Neural-network predictions (not simulated directly).

## HfK4BN2Cl3 in P-1
ML-DFT (r2SCAN) results
G: 11.3 GPa

## Ga3Co2Na in Cmcm
ML-DFT (r2SCAN) results
G: 37.9 GPa